Estimated by a model fitted to DFT

- Fm-3m MgO (100)/Pa-3 SrN2O6 (100): ML-predicted r²SCAN+rVV10 work of separation 0.38 J/m²
- P63/mmc Ti3SiC2(0001) on P21/m Pt6Si5(001): ML-predicted r²SCAN+rVV10 work of separation 4.72 J/m²
- Pm-3m CsPbF3 (110)/R-3m LiCoO2 (0001): ML-predicted r²SCAN+rVV10 work of separation 0.49 J/m²
- P6/mmm TiB2(0001) on C2/m Ca3V2O8(201): ML-predicted r²SCAN+rVV10 (remark: this method failed a lab check: work of separation) work of separation 2.93 J/m²
- Im-3m Mo (100)/Immm Rb2PtS2 (001): ML-predicted r²SCAN+rVV10 (remark: this method failed a lab check: work of separation) work of separation 0.43 J/m²
- Immm LiC (011)/Fm-3m Cs2ZrCl6 (110): ML-predicted r²SCAN+rVV10 work of separation 0.22 J/m²
- Re (0001)/BaF2 (110): ML-predicted r²SCAN+rVV10 (remark: this method failed a lab check: a work of adhesion's change between two substrates) work of separation 0.45 J/m²
- Fm-3m PaAs(100) on P21/m Bi2In4S9(100): ML-predicted r²SCAN+rVV10 (remark: this method failed a lab check: work of separation) work of separation 0.92 J/m²
- I4/mmm Sr2ZnN2 (001)/I41/a BaWO4 (001): ML-predicted r²SCAN+rVV10 work of separation 0.79 J/m²
- Fm-3m TaC (100)/I4/mcm Ta2Si (101): ML-predicted r²SCAN+rVV10 work of separation 3.36 J/m²
- Zn (0001)/CaF2 (111): ML-predicted r²SCAN+rVV10 (remark: this method failed a lab check: a work of adhesion's change between two substrates) work of separation 0.38 J/m²
- Fd-3m Ge(111) on Pnnm FeSe2(001): ML-predicted r²SCAN+rVV10 work of separation 1.36 J/m²
- Fd-3m YPt2 (111)/Pm-3m ScPd3 (111): ML-predicted r²SCAN+rVV10 work of separation 3.42 J/m²
- Fm-3m Cu (110)/Pnma GeS (100): ML-predicted r²SCAN+rVV10 (remark: this method failed a lab check: work of separation) work of separation 1.41 J/m²
- P63/mmc Li3P (10-10)/P-3m1 SnSe2 (0001): ML-predicted r²SCAN+rVV10 work of separation 0.38 J/m²
- P6/mmm BaAg5(10-10) on I4/mcm SrS2(001): ML-predicted r²SCAN+rVV10 (remark: this method failed a lab check: work of separation) work of separation 2.11 J/m²
- I41md NbP (001)/P63/mmc Ho (0001): ML-predicted r²SCAN+rVV10 work of separation 3.7 J/m²
- I4/mmm Sr2TiO4 (001)/Pnma GdScO3 (001): ML-predicted r²SCAN+rVV10 work of separation 1.09 J/m²
- R-3m Sb (0001)/P4/mmm PdHg (111): ML-predicted r²SCAN+rVV10 work of separation 1.28 J/m²
- Fm-3m Co2MnGe (110)/Pnma PtSi (101): ML-predicted r²SCAN+rVV10 work of separation 3.25 J/m²
- Fm-3m Pb(111) on Pbam PbZrO3(011): ML-predicted r²SCAN+rVV10 (remark: this method failed a lab check: work of separation) work of separation 0.54 J/m²
- P63/mmc Zr3Al3C5 (0001)/Fdd2 PdF4 (110): ML-predicted r²SCAN+rVV10 (remark: this method failed a lab check: work of separation) work of separation 7.01 J/m²
- Fm-3m Cu (100)/I4/mmm TiGa3 (101): ML-predicted r²SCAN+rVV10 work of separation 2.92 J/m²
- Fm-3m Co2MnSi (111)/P42/mbc PdSe (100): ML-predicted r²SCAN+rVV10 (remark: this method failed a lab check: work of separation) work of separation 3.03 J/m²